ML-DFT (r2SCAN) gives zirconium-tungsten-yttrium glass (60 at.% Zr, 35 at.% W and 5 at.% Y) (remark: a learned potential made the glass) a formation energy of 0.2 eV per atom.
ML-r2SCAN+rVV10 predicts that amorphous Al80Si20 oxynitride with 27% N (remark: a learned potential made the glass) has a formation energy of -2.6 eV per atom.
ML-r2SCAN+rVV10 predicts that germanium-antimony-selenium glass (10 at.% Ge, 18 at.% Sb and 72 at.% Se) (remark: a learned potential made the glass) has a formation energy of -0.1 eV per atom.
ML-r2SCAN+rVV10 predicts that amorphous Ta10In4Se86 (remark: a learned potential made the glass) has a formation energy of -0.2 eV per atom.
ML-DFT (r2SCAN) predicts that molybdenum-tantalum-boron glass (72 at.% Mo, 17 at.% Ta and 11 at.% B) (remark: a learned potential made the glass) has a formation energy of 0.2 eV per atom.
ML-r2SCAN+rVV10 gives amorphous Ge46As12Se33Te9 (remark: a learned potential made the glass) a formation energy of 0.0 eV per atom.
ML-r2SCAN+rVV10 predicts that amorphous Ge14Co64Se22 (remark: a learned potential made the glass) has a formation energy of 0.0 eV per atom.
ML-DFT (r2SCAN) predicts that iron-tantalum-boron glass (67 at.% Fe, 15 at.% Ta and 18 at.% B) (remark: a learned potential made the glass) has a formation energy of 0.0 eV per atom.
ML-r2SCAN+rVV10 gives Si16.4Hf9.4La9.1O65.2 glass (remark: a learned potential made the glass) a formation energy of -3.4 eV per atom.
ML-r2SCAN+rVV10 predicts that amorphous Hf84Al10Sc6 oxynitride with 17% N (remark: a learned potential made the glass) has a formation energy of -3.3 eV per atom.
ML-r2SCAN+rVV10 gives amorphous Fe39Al34Ti27 oxide (remark: a learned potential made the glass) a formation energy of -2.9 eV per atom.
ML-r2SCAN+rVV10 gives Nb23.6Sc13.3O31.6N31.6 glass (remark: a learned potential made the glass) a formation energy of -2.3 eV per atom.
ML-r2SCAN+rVV10 predicts that amorphous Ag55In32Ge7Zn6 oxide (remark: a learned potential made the glass) has a formation energy of -1.2 eV per atom.
ML-DFT (r2SCAN) gives tungsten-cobalt-nitrogen glass (81 at.% W, 14 at.% Co and 5 at.% N) (remark: a learned potential made the glass) a formation energy of 0.3 eV per atom.
ML-r2SCAN+rVV10 predicts that Si25Ta8.8O55N11.3 glass (remark: a learned potential made the glass) has a formation energy of -2.6 eV per atom.
ML-r2SCAN+rVV10 gives Mg32.4Hf14.6O36.1N17 glass (remark: a learned potential made the glass) a formation energy of -2.5 eV per atom.
ML-r2SCAN+rVV10 predicts that amorphous In7As88S5 (remark: a learned potential made the glass) has a formation energy of 0.0 eV per atom.
ML-r2SCAN+rVV10 predicts that La19.5Al9.2Ta8.1O63.2 glass (remark: a learned potential made the glass) has a formation energy of -3.5 eV per atom.
ML-r2SCAN+rVV10 predicts that amorphous B50Mg25Al22Si3 oxide (remark: a learned potential made the glass) has a formation energy of -2.8 eV per atom.
ML-r2SCAN+rVV10 predicts that Pb22.7Al21.8O55.5 glass (remark: a learned potential made the glass) has a formation energy of -2.3 eV per atom.
ML-r2SCAN+rVV10 predicts that amorphous Si73La17Mg6Ni4 oxide (remark: a learned potential made the glass) has a formation energy of -3.1 eV per atom.
ML-r2SCAN+rVV10 gives indium-selenium glass (22 at.% In and 78 at.% Se) (remark: a learned potential made the glass) a formation energy of -0.3 eV per atom.
ML-r2SCAN+rVV10 gives amorphous Al80Y8Hf6Si6 oxide (remark: a learned potential made the glass) a formation energy of -3.3 eV per atom.
ML-r2SCAN+rVV10 predicts that Ta18.5Ge5.9W2.6Si2.3O70.6 glass (remark: a learned potential made the glass) has a formation energy of -2.7 eV per atom.